Surrogate-model predictions

Zr₂InN(0001) [P6₃/mmc]/Zr₂Si(101) [I4/mcm] stack
functional: ML-predicted r2SCAN+rVV10
work per unit area to separate the interface into two free surfaces: 3.13 J m⁻²

LaPb₃(100) [Pm3̄m]/Nb₅Si₃(110) [I4/mcm] stack
functional: ML-predicted r2SCAN+rVV10
work per unit area to separate the interface into two free surfaces: 2.62 J m⁻²

YbPd(110) [Pm3̄m]/NbAs(001) [I4₁md] stack
functional: ML-predicted r2SCAN+rVV10
work per unit area to separate the interface into two free surfaces: 2.83 J m⁻²

Fm-3m Ag(100) on P63/mmc ScTe(10-10)
functional: ML-predicted r2SCAN+rVV10
work per unit area to separate the interface into two free surfaces: 0.8 J m⁻²

I4/mcm Ta5Si3(101) on P6222 TaGe2(10-11)
functional: ML-predicted r2SCAN+rVV10
work per unit area to separate the interface into two free surfaces: 3.52 J m⁻²

BPO₄(100) [I4̄]/AlGaN₂(010) [Pmc2₁] [wurtzite (10-10)] stack
functional: ML-predicted r2SCAN+rVV10
work per unit area to separate the interface into two free surfaces: 0.53 J m⁻²

Ta₅Ge₃(101) [I4/mcm]/Na(111) [Im3̄m] stack
functional: ML-predicted r2SCAN+rVV10
work per unit area to separate the interface into two free surfaces: 1.35 J m⁻²

P63/mmc Ru(0001) on P-43m Cu3TaS4(110)
functional: ML-predicted r2SCAN+rVV10
remark: this method failed a lab check: work of separation
work per unit area to separate the interface into two free surfaces: 1.61 J m⁻²

TiB(101) [Pnma]/RuGa₂(111) [Fddd] stack
functional: ML-predicted r2SCAN+rVV10
remark: this method failed a lab check: work of separation
work per unit area to separate the interface into two free surfaces: 3.9 J m⁻²

V₂AlC(0001) [P6₃/mmc]/SiO₂(011̄1) [P3₂21] stack
functional: ML-predicted r2SCAN+rVV10
remark: this method failed a lab check: work of separation
work per unit area to separate the interface into two free surfaces: 2.47 J m⁻²

Be(0001) [P6₃/mmc]/MnAl(001) [P4/mmm] stack
functional: ML-predicted r2SCAN+rVV10
work per unit area to separate the interface into two free surfaces: 3.73 J m⁻²

TiO₂(100) (rutile structure)/RuAl(110) interface
functional: ML-predicted r2SCAN+rVV10
remark: this method failed a lab check: a work of adhesion's change between two substrates
reversible work per unit area to separate the interface into two free surfaces: 1.27 J m⁻²

LaGa₂(0001) [P6/mmm]/TiSi₂(001) [Fddd] stack
functional: ML-predicted r2SCAN+rVV10
work per unit area to separate the interface into two free surfaces: 2.7 J m⁻²

Pm-3m SrTl(111) on P4/mmm SrNb4O6(001)
functional: ML-predicted r2SCAN+rVV10
work per unit area to separate the interface into two free surfaces: 1.61 J m⁻²

Fm-3m K2S(111) on P63mc MgTe(10-10)
functional: ML-predicted r2SCAN+rVV10
work per unit area to separate the interface into two free surfaces: 0.48 J m⁻²

Pm-3m BaNbO3(110) on P63mc ZnO(11-20)
functional: ML-predicted r2SCAN+rVV10
remark: this method failed a lab check: work of separation
work per unit area to separate the interface into two free surfaces: 1.53 J m⁻²

YVO₄(110) (zircon type)/Os(0001) interface
functional: ML-predicted r2SCAN+rVV10
remark: this method failed a lab check: a work of adhesion's change between two substrates
reversible work per unit area to separate the interface into two free surfaces: 1.08 J m⁻²

YRh₂(110) [Fd3̄m]/Sr₂GeSe₄(100) [Ama2] stack
functional: ML-predicted r2SCAN+rVV10
remark: this method failed a lab check: work of separation
work per unit area to separate the interface into two free surfaces: 1.71 J m⁻²

CdF₂(110) [Fm3̄m]/Li₂Se(111) [Fm3̄m] stack
functional: ML-predicted r2SCAN+rVV10
work per unit area to separate the interface into two free surfaces: 1.2 J m⁻²

P-43m Cu3NbS4(110) on P21/m HfSe3(001)
functional: ML-predicted r2SCAN+rVV10
work per unit area to separate the interface into two free surfaces: 0.53 J m⁻²

YB₄(001) [P4/mbm]/IrSi(011) [Pnma] stack
functional: ML-predicted r2SCAN+rVV10
work per unit area to separate the interface into two free surfaces: 3.05 J m⁻²

InGaP₂(100) [P4̄m2] [zincblende (110)]/Ba₂MgWO₆(100) [Fm3̄m] stack
functional: ML-predicted r2SCAN+rVV10
work per unit area to separate the interface into two free surfaces: 0.77 J m⁻²

Zr₃O(101̄1) [R3̄c]/Sr₂ZnN₂(001) [I4/mmm] stack
functional: ML-predicted r2SCAN+rVV10
remark: this method failed a lab check: work of separation
work per unit area to separate the interface into two free surfaces: 1.76 J m⁻²

MgAl₂O₄(111) [Fd3̄m]/InF₃(011̄2) [R3̄c] stack
functional: ML-predicted r2SCAN+rVV10
work per unit area to separate the interface into two free surfaces: 1.62 J m⁻²

Ru₂Si(010) [Pnma]/Nb₃Te₄(101̄0) [P6₃/m] stack
functional: ML-predicted r2SCAN+rVV10
work per unit area to separate the interface into two free surfaces: 2.1 J m⁻²

Ti₉Se₂(010) [Pbam]/Al(111) [Fm3̄m] stack
functional: ML-predicted r2SCAN+rVV10
work per unit area to separate the interface into two free surfaces: 2.07 J m⁻²

MgAu(111) [Pm3̄m]/NaYS₂(101̄4) [R3̄m] stack
functional: ML-predicted r2SCAN+rVV10
remark: this method failed a lab check: work of separation
work per unit area to separate the interface into two free surfaces: 0.9 J m⁻²

P63/mmc TiSe(10-10) on C2 Ni5Ge3(110)
functional: ML-predicted r2SCAN+rVV10
work per unit area to separate the interface into two free surfaces: 1.73 J m⁻²

Ni(001) on KBr(110) (rock salt structure)
functional: ML-predicted r2SCAN+rVV10
remark: this method failed a lab check: a work of adhesion's change between two substrates
reversible work per unit area to separate the interface into two free surfaces: 0.56 J m⁻²

I-4 Zr3Te(110) on C2/c SrGa4O7(110)
functional: ML-predicted r2SCAN+rVV10
remark: this method failed a lab check: work of separation
work per unit area to separate the interface into two free surfaces: 2.62 J m⁻²

Pt₂Te₃(0001) [R3̄m]/Nb₅Se₄(110) [I4/m] stack
functional: ML-predicted r2SCAN+rVV10
work per unit area to separate the interface into two free surfaces: 0.55 J m⁻²

ThTe(110) [Pm3̄m]/LaSF(101) [P4/nmm] stack
functional: ML-predicted r2SCAN+rVV10
remark: this method failed a lab check: work of separation
work per unit area to separate the interface into two free surfaces: 1.24 J m⁻²